Estimates from a network trained on simulations for possibly hypothetical materials

ML-r2SCAN+rVV10 run on K3SeCl (P21/m, No. 11) finished: formation energy per atom = -1.64 eV atom⁻¹